Estimated by a model fitted to DFT

crystal & case & method & energy released by the reaction Fe_Hf(0) + Zr_Hf(0) → Fe_Hf–Zr_Hf(0) [eV] \\
\hline
monoclinic HfO2 & complex of a Fe_Hf substitution and Zr in place of one Hf atom & ML-estimated HSE06 & 0.03 \\